{"compound": "tetragonal Bi2OS2 (001) on top of matlockite-type NdOCl (001)", "method": "ML-r²SCAN+rVV10 with HSE06 band edges", "remark": "4f levels left out", "band offset VBM(Bi2OS2) − VBM(NdOCl) [eV]": 2.22}
{"compound": "KBeAs", "space_group": "P-6m2", "method": "ML-DFT (r2SCAN)", "mean κ_lat at room temperature with no phonon–isotope scattering (r2SCAN phonon BTE) [W m-1 K-1]": 11.6}
{"compound": "Co4Lu2S9", "space_group": "P2_1/c", "method": "ML-DFT (r2SCAN)", "electron effective mass m* [m₀]": 1.89}
{"compound": "In3SbAsP", "space_group": "Cm", "system": "at 300 K", "method": "ML-r²SCAN+rVV10", "lattice thermal conductivity without isotope scattering [W m-1 K-1]": 12.4}